# Properties predicted by machine learning for materials that may not exist (not first-principles results)

Crystal, Space group, System, Method, Remark, Midgap formation energy [eV]
C13H14BrNO4, C2, "Cl(O) defect, in the growth limit that most favours this defect", ML-r²SCAN with HSE06 band edges, further charges may be stable, 2.00